Source of all values: a machine-learned model estimating the named method's output, not calculations or measurements. Some random noise has been added.

Method: ML-predicted HSE; property: pair binding energy (neutral defects, isolated defects minus complex); structure: Cl on O's site next to interstitial Li in β-Ga2O3 (C2/m); value: -0.24 eV.
With exchange and correlation described by ML-predicted HSE, the interstitial binding energy (relative to the existing neutral cluster and a distant neutral interstitial, positive if bound) for interstitial Au held at a dopant-vacancy complex of composition P4V in diamond cubic Si (Fd-3m) is 4.2 eV.
The short answer is that the ML-predicted r²SCAN dopant segregation energy (best interface site relative to the semiconductor interior, negative if the interface is preferred) for one Na atom in an interstitial position at the interface of VIr3 (relaxed from COD 1538096) on Si(111) (remark: an idealized interface) is about -2.3 eV.
Here the total association energy (energy released when the vacancy and all dopants come together, all species neutral) for a vacancy decorated with one Mg and one Si on adjacent substitutional sites in diamond-cubic Ge (Fd-3m) is given by ML-predicted HSE as 1.96 eV.
Q: What is the ML-predicted r²SCAN dopant segregation energy (best interface site relative to the semiconductor interior, negative if the interface is preferred) for the Ni3Ge (Cu3Au type)/Si(111) heterointerface hosting a single Al atom replacing Si (remark: an idealized interface)? A: -1.4 eV.
Modelling the W(110)-on-FeSi-structured RhSi(001) interface carrying 6.9 atoms of C per square nanometre (remark: this method has passed no lab check, and failed one on pairs that react) with ML-predicted r2SCAN+rVV10, one finds that the relaxed film-substrate work of separation is 2.9 J/m2.
The entry for Zn occupying one Si site at the interface that Si(110) forms with TaV2 (remark: an idealized interface) records the ML-predicted r²SCAN best-site segregation energy as -1.6 eV.
Applied to Bi on Si's site next to Y on Ge's site in zinc-blende SiGe (F-43m, an ordered alloy), ML-predicted HSE gives the binding energy for neutral defects (positive if bound) as 2.5 eV.
This section concerns In on the Si sublattice in the interfacial region of HfH2/Si(111) (remark: an idealized interface), whose dopant segregation energy in ML-predicted r²SCAN is -1.42 eV.
